Predictions of a model fitted to DFT (not simulated directly):

Q: What does ML-HSE06 + spin-orbit coupling give for Al0.1875Ga0.8125Sb/In0.8125Al0.1875As on InAs(001) (remark: this method failed a lab check)?
A: The E<sub>c</sub>(In<sub>0.8125</sub>Al<sub>0.1875</sub>As) - E<sub>c</sub>(Al<sub>0.1875</sub>Ga<sub>0.8125</sub>Sb) is -0.8 eV.

Task: estimate the ML-HSE06 + spin-orbit coupling result for In0.6875Al0.3125P/Zn0.3125Mg0.6875Se0.1875Te0.8125 on ZnTe(001) (remark: this method failed a lab check).
Answer: E<sub>c</sub>(Zn<sub>0.3125</sub>Mg<sub>0.6875</sub>Se<sub>0.1875</sub>Te<sub>0.8125</sub>) - E<sub>c</sub>(In<sub>0.6875</sub>Al<sub>0.3125</sub>P) 0.7 eV